Machine-learning estimates, not calculations

zinc-blende BAs, Ba_B-V_B pair with charge -4; ML-predicted HSE06; diffusion barrier 3.89 eV
WS2 in P63/mmc, interstitial Cl atom [+1], bulk 2H; ML-estimated r2SCAN; migration energy 0.84 eV
GaP, mobile interstitial Sb [+1], zinc-blende; ML-predicted r2SCAN; rate-limiting migration barrier 0.92 eV
hexagonal La2O3, Lu_La-K_i complex; ML-estimated HSE06 (remark: shallow levels aren't counted); transition level above valence band (0/-1) 5.24 eV
4H-SiC in P63mc, nearest-neighbor pair of an extra, interstitial N atom and Sc substituting for Si; ML-HSE06 (remark: shallow levels aren't counted); transition level for +2/+1 relative to the VBM 0.12 eV
rutile TiO2, In on Ti's site next to interstitial Na; ML-estimated HSE06; fixed-charge binding energy for In_Ti(-1) + Na_i(+1) → In_Ti–Na_i(0) 0.06 eV
C in Fd-3m, Si migration by the interstitial mechanism, diamond-cubic, charge +4; surrogate r2SCAN; migration enthalpy 2.77 eV
Y3Al5O12, In interstitial carrying total charge +3, garnet; ML-predicted HSE06; migration barrier 1.09 eV
zinc-blende SiGe in F-43m, H interstitial with the N_Ge substitutional defect as its nearest neighbour, an ordered alloy; ML-HSE06; binding energy at E_F = mid-gap 1.92 eV
GaSb in F-43m, W(i), q = +1, zinc-blende; ML-estimated r2SCAN; activation energy for migration 0.99 eV
hafnon, HfSiO4, Na substituting for Hf in the first coordination shell of substitutional B on the Si site; ML-HSE06 (remark: shallow levels aren't counted); transition level below conduction band (+1/0) 6.66 eV
Rh, vacancy-mediated Au_Rh (V_Rh partner), fcc; ML-r2SCAN; energy barrier for diffusion (excluding formation) 1.79 eV
orthorhombic Si2N2O, manganese interstitial beside phosphorus substituting for silicon; estimated HSE06; stabilization energy of the pair in P_Si(0) + Mn_i(0) → P_Si–Mn_i(0) 2.58 eV
ZrO2 in P42/nmc, Cd interstitial, q = 0, tetragonal; surrogate r2SCAN; migration enthalpy 1.27 eV
SrTiO3 in I4/mcm, interstitial Mo atoms [+4], tetragonal; ML-HSE06; migration energy 2.33 eV
sapphire (Al2O3), missing aluminum atom beside a boron atom occupying an aluminum site; surrogate HSE06; binding energy (positive if they attract) (Fermi level at the valence band's top) 0.06 eV